Throughout this document, values are a machine-learned model's estimates of what the named functional would produce, not calculations or measurements. Some random noise has been added.

With the estimated r2SCAN functional, the best-site segregation energy (interface minus semiconductor interior) for Se on a host lattice site at the plane of contact between V3Ge (relaxed from COD 1538974) and Si(110) (remark: an idealized interface) works out to -2.2 eV.
Note that the estimated r2SCAN+rVV10 work of separation after relaxation for an overlayer of Cu(111) on TiSi-ended Ti5Si3(10-11) (Mn5Si3 structure) with 4.1 atoms/nm² of Cl at the buried interface (remark: this method has passed no lab check, and failed one on pairs that react) is about 1.0 J/m².
For a complex of P occupying one O site and Cl occupying one O site at nearest-neighbour separation in wurtzite BeO, the estimated HSE06 pair binding strength (energy by which the neutral pair lies below its separate neutral constituents) is 5.2 eV.
The short answer is that the estimated HSE06 pair stabilization energy (energy saved by combining two neutral defects into a neutral complex) for a pair of adjacent defects in SiC (P63mc) comprising a single Cu interstitial and one vanadium atom in an interstitial position is about 1.1 eV.
Estimated best-site segregation energy for a single Sc interstitial at the interface that SiGe(001) forms with Ti (hcp) (remark: an idealized interface) (estimated r2SCAN): -2.4 eV.
Result for interstitial C in the first coordination shell of N at a site normally held by Te in zinc-blende ZnTe, estimated HSE06 level, binding energy (neutral pair relative to its separate neutral parts, positive if bound): 3.4 eV.
Q: What is the estimated r2SCAN segregation energy (minimum dopant energy over interface sites minus its energy within the semiconductor) for Pt on Ge(110) with a single S interstitial at the interface (remark: an idealized interface)? A: -3.1 eV.
The short answer is that the estimated HSE06 pair dissociation energy (energy needed to split the neutral pair into isolated neutral defects) for the nearest-neighbour pair of Zn at an interstitial site and a substitutional Ru atom in diamond is about 3.96 eV.
The estimated HSE06 data give the pairwise binding energy for the 1NN complex of the Ti interstitial with a single Y atom replacing Hf in HfZrO4 (remark: all defects neutral) as 5.0 eV.
Density functional theory with estimated r2SCAN+rVV10 puts the work of separation for a layer of Co(0001) on a substrate of Si2N2O(110) (sinoite structure) with Cl impurities at 9.2e14 cm⁻² sandwiched between them (remark: this method failed its lab check) at 0.7 J/m2.
Result for Ru occupying one Si site with Cu at a site normally held by Ge as its nearest neighbour in SiGe, estimated HSE06 level, neutral-pair binding energy (positive when the pair is more stable than its separate neutral parts): about 0.7 eV.
Result for the V3Ir/Si(001) heterointerface hosting one N atom in an interstitial position (remark: an idealized interface), estimated r2SCAN level, best-site segregation energy: about -2.0 eV.
What does estimated HSE06 give for the complex binding energy (sum of the two neutral formation energies minus that of the neutral pair) of Cu at a site normally held by Ge and an extra Ag atom between lattice sites in adjacent positions in the SiGe, ordered as zinc blende (the real alloy is random) lattice? 1.64 eV.
